interface of SiGe (Ge content 75%) with MgSSe (Se content 50%) on a (001) Si₀.₀₉₃₇₅Ge₀.₉₀₆₂₅ substrate by ML-HSE06 + spin-orbit coupling => predicted energy gap of Si₀.₂₅Ge₀.₇₅ 0.90 eV
yttrium fluorosulfide (space group Pnma), evaluated at temperature T = 300 K by ML-r²SCAN => lattice thermal diffusivity (D_lat) 2.35 mm²/s
Si₁₀H₉BrO₃ (space group P2₁) by ML-r2SCAN+rVV10 shifted to the HSE06 gap => 589 nm absorption coefficient due to k-conserving transitions 0.0 per μm
CaTiCdTe₃AuS (space group Cmcm) by ML-r2SCAN+rVV10 shifted to the HSE06 gap => Δn at 589 nm 0.53
K₂FeVO₄ (space group Fddd) by ML-r2SCAN+rVV10 shifted to the HSE06 gap => index of refraction along c at a wavelength of 589 nm 1.90
Sr3Hf3Al2Sn3S17 (space group C2/c) by ML-r2SCAN + spin-orbit coupling => spin splitting of the conduction band 0.0 meV
Sn₅Te₆ (space group R3̄m) by ML-r²SCAN => R(550 nm) 61.5 %
In₂SbNbO₈ (space group Cmmm) by ML-r2SCAN + spin-orbit coupling => k-linear spin-splitting coefficient of the valence band 0.0000 eV Å